Every entry in this file is a machine-learned estimate of what the listed functional would return, not a calculated or measured result. Some random noise has been added.

For In(101)/CeO2(111) (fluorite structure) with 11.2 Al atoms per square nanometre between film and substrate (remark: not checked against measurements), we find the ML-predicted r2SCAN impurity-modified work of separation to be 1.2 J/m².
With ML-predicted r2SCAN, the dopant segregation energy (best interface site relative to the semiconductor interior, negative if the interface is preferred) for an interstitial Fe atom at the Ge(110) face beneath a layer of V3Si (remark: an idealized interface) is -2.6 eV.
Density functional theory with ML-predicted HSE06 puts the pair binding strength (energy by which the neutral pair lies below its separate neutral constituents) for the 1NN complex of the W_i defect with an extra Zr atom between lattice sites in AlN at 2.3 eV.
The ML-predicted r2SCAN result for the dopant segregation energy (positive if the dopant prefers the semiconductor interior to every interface site) of the TiGe2 (C54)/Si(111) heterointerface hosting an interstitial Zn atom (remark: an idealized interface) is -2.3 eV.
Density functional theory with ML-predicted HSE06 puts the full dissociation energy (cost of separating the cluster into a vacancy and individual dopants, all neutral) for the dopant-decorated vacancy CZn3V in germanium at 2.91 eV.
The ML-predicted r2SCAN interfacial segregation energy for one Ni atom in an interstitial position located at the Si(001)/Li boundary (remark: an idealized interface) is -1.5 eV.
[ML-predicted HSE06] The binding energy (neutral pair relative to its separate neutral parts, positive if bound) for a defect pair in SiGe, ordered as zinc blende (the real alloy is random) with the Mn interstitial next to an extra Hf atom between lattice sites is 1.5 eV.
In the ML-predicted r2SCAN description of interstitial Ni at the plane of contact between Er5Si3 (Mn5Si3 type) and Ge(111) (remark: an idealized interface), the dopant segregation energy (positive if the dopant prefers the semiconductor interior to every interface site) is about -1.7 eV.
Within ML-predicted HSE06, the pair binding energy (energy of the isolated neutral defects minus that of the neutral pair) for one Re atom in place of a host Ga atom as a nearest neighbour of Si occupying one O site in β-Ga2O3 comes to about -0.42 eV.
ML-predicted HSE06 | the Pd_i defect immediately neighbouring B occupying one W site in bulk 2H-WS2 (remark: all defects neutral) | pair binding energy | about 2.5 eV
